{"formula": "HfIrPdTm", "sg": "#47", "xc": "ML-r2SCAN meta-GGA", "shear modulus [GPa]": 45.8}
{"formula": "orthorhombic FeSe2(101) deposited on orthorhombic LaAsTe(101)", "xc": "ML-r²SCAN+rVV10", "remark": "this method failed a lab check", "work of separation [J/m²]": 0.72}
{"formula": "Pm-3m ScAl3(110) on R-3m CuGaO2(01-12)", "xc": "ML-r²SCAN+rVV10 with HSE06 band edges", "remark": "this method failed a lab check", "electron barrier [eV]": 0.66}
{"formula": "amorphous Sr0.52Zr0.48OxNy (N/(N+O) = 0.33)", "xc": "ML-r²SCAN+rVV10", "remark": "a learned potential made the glass", "formation energy [eV/atom]": -2.72}
{"formula": "Sr4Ca8O3F18", "sg": "C2/c", "xc": "ML-r2SCAN meta-GGA", "hole mass [m_e]": 14.1}
{"formula": "YCu3", "sg": "P63/mmc", "xc": "ML-r2SCAN meta-GGA", "remark": "without LO-TO splitting", "highest zone-center phonon [cm-1]": 222}
{"formula": "P63mc CdSe(10-10) on Pnma MoO3(100)", "xc": "ML-r²SCAN+rVV10", "remark": "this method failed a lab check", "work of separation [J/m²]": 0.22}
{"formula": "La7Co2Zn2", "sg": "Cmmm", "xc": "ML-DFT (PBEsol)", "resistivity at 300 K [μΩ cm]": 177}